Output of a DFT surrogate (not first-principles results)

ML-r2SCAN predicts that largely disordered LaNb/a-HfO2, with 2 O/nm² at the interface (remark: a learned potential made the glass) has a work of separation with slabs frozen at the interface geometry of 3.6 J/m^2. ML-r2SCAN gives BaGa/a-HfO2, with 2 O/nm² at the interface (remark: a learned potential made the glass) a work of separation with slabs frozen at the interface geometry of 2.4 J/m^2. ML-r2SCAN gives Zr on amorphous Al2O3 (remark: a learned potential made the glass) a work of separation with slabs frozen at the interface geometry of 3.5 J/m^2. ML-r2SCAN predicts that crystalline Zr3Au/a-Al2O3 (remark: a learned potential made the glass) has a work of separation with slabs frozen at the interface geometry of 3.5 J/m^2. ML-r2SCAN predicts that Ti3Pt/a-SiO2 (remark: a learned potential made the glass) has a work of separation with slabs frozen at the interface geometry of 2.8 J/m^2. ML-r2SCAN predicts that Zn3Mo/a-ZrO2 (remark: a learned potential made the glass) has a work of separation with slabs frozen at the interface geometry of 1.1 J/m^2. ML-r2SCAN gives NbY/a-Al2O3 (remark: a learned potential made the glass) a work of separation with slabs frozen at the interface geometry of 3.5 J/m^2. ML-r2SCAN gives HfMn/a-Al2O3, with 7 O/nm² at the interface (remark: a learned potential made the glass) a work of separation with slabs frozen at the interface geometry of 2.8 J/m^2. ML-r2SCAN gives crystalline Zr3Cr/a-Al2O3 (remark: a learned potential made the glass) a work of separation with slabs frozen at the interface geometry of 3.9 J/m^2. ML-r2SCAN predicts that MnHf/a-SiO2 (remark: a learned potential made the glass) has a work of separation with slabs frozen at the interface geometry of 2.6 J/m^2. ML-r2SCAN predicts that CaNb on amorphous HfO2 with 7 O/nm² between them (remark: a learned potential made the glass) has a work of separation with slabs frozen at the interface geometry of 3.0 J/m^2. ML-r2SCAN predicts that crystalline Ta3ZrC4/a-HfO2 (remark: a learned potential made the glass) has a work of separation with slabs frozen at the interface geometry of 1.9 J/m^2. ML-r2SCAN predicts that Pt3Sb/a-ZrO2, with 4.5 O/nm² at the interface (remark: a learned potential made the glass) has a work of separation with slabs frozen at the interface geometry of 2.3 J/m^2. ML-r2SCAN predicts that largely disordered RuZr/a-Al2O3 (remark: a learned potential made the glass) has a work of separation with slabs frozen at the interface geometry of 3.8 J/m^2. ML-r2SCAN gives IrLa/a-ZrO2, with 4.5 O/nm² at the interface (remark: a learned potential made the glass) a work of separation with slabs frozen at the interface geometry of 3.4 J/m^2. ML-r2SCAN predicts that Sb3Al on amorphous ZrO2 (remark: a learned potential made the glass) has a work of separation with slabs frozen at the interface geometry of 1.4 J/m^2.